Surrogate-model predictions

compound & functional & remark & work of separation [J/m²] \\
\hline
LaNi$_2$ (111) [Fd-3m] on an YZn (110) [Pm-3m] substrate & ML-predicted r2SCAN+rVV10 & - & 2 \\
NiSi (001) [Pnma] on a Si$_2$N$_2$O (110) [Cmc2$_1$] substrate & ML-predicted r2SCAN+rVV10 & this method failed a lab check: work of separation & 2.3 \\
HfTe$_2$ (0001) [P-3m1] on an AgLaOS (001) [P4/nmm] substrate & ML-predicted r2SCAN+rVV10 & this method failed a lab check: work of separation & 0.7 \\
P-4m2 InGaP2(100) [zincblende (110)] on P4/nmm BaHI(001) & ML-predicted r2SCAN+rVV10 & - & 0.2 \\
Pm-3m YPd3(110) on Pm-3n Mo3Ga(110) & ML-predicted r2SCAN+rVV10 & - & 4.4 \\
Pm-3m ZrRh3(111) on Pm-3m YbPd(111) & ML-predicted r2SCAN+rVV10 & - & 3.1 \\
F-43m ZnTe(110) on Pna21 ZnCl2(010) & ML-predicted r2SCAN+rVV10 & - & 0.5 \\
Yb (110) [Fm-3m] on a Sc$_2$Se$_3$ (001) [Fddd] substrate & ML-predicted r2SCAN+rVV10 & this method failed a lab check: work of separation & 1.5 \\
Re (0001)/Nb-terminated Nb$_2$AlC (0001) interface & ML-predicted r2SCAN+rVV10 & this method has passed no lab check, and failed one on pairs that react & 5.5 \\
GdGaO$_3$ (100) [Pnma] on a CuGaS$_2$ (110) [I-42d] substrate & ML-predicted r2SCAN+rVV10 & - & 1.3 \\
Ba(110) on ReB2(11−20) (rhenium diboride structure) & ML-predicted r2SCAN+rVV10 & this method has passed no lab check, and failed one on pairs that react & 2.4 \\
P4/nmm PaAs2(001) on I-42m Cu2CdGeSe4(001) & ML-predicted r2SCAN+rVV10 & this method failed a lab check: work of separation & 1.2 \\
Ni$_3$Sn$_4$ (001) [C2/m] on a Ba$_2$CaWO$_6$ (110) [I4/m] substrate & ML-predicted r2SCAN+rVV10 & this method failed a lab check: work of separation & 0.9 \\
R-3 Mo3Te4(01-12) on Im-3m V(111) & ML-predicted r2SCAN+rVV10 & - & 2.7 \\
R-3c Al6Ge5(10-11) on P63/mmc K3As(0001) & ML-predicted r2SCAN+rVV10 & - & 1 \\
NdHg (100) [Pm-3m] on a HoTl (100) [Pm-3m] substrate & ML-predicted r2SCAN+rVV10 & - & 3.1 \\